Estimates, from a fitted model

Each compound, then its ML-estimated band gap [eV]
barium zirconium iron oxide BaZr<sub>0.94</sub>Fe<sub>0.06</sub>O<sub>3</sub>: 3.3
Ag<sub>0.2</sub>Tl<sub>0.8</sub>BiSe<sub>1.2</sub>S<sub>0.4</sub>Te<sub>0.4</sub>: 0.41
gallium indium selenide Ga<sub>0.74</sub>In<sub>1.26</sub>Se<sub>3</sub>: 2.1
cubic ZnSc<sub>2</sub>S<sub>3.2</sub>Se<sub>0.8</sub> [Fd-3m, cubic]: 1.9
silver indium sulfide AgIn<sub>3</sub>S<sub>5</sub>: 1.8
barium magnesium platinum oxide Ba<sub>2</sub>MgPtO<sub>6</sub>: 1.9
Ag8SiSe6: 1.1
orthorhombic Mn<sub>2</sub>Zr<sub>0.17</sub>Hf<sub>0.83</sub>F<sub>2</sub>Se<sub>2</sub>O<sub>6</sub> [Cmce, orthorhombic]: 3.4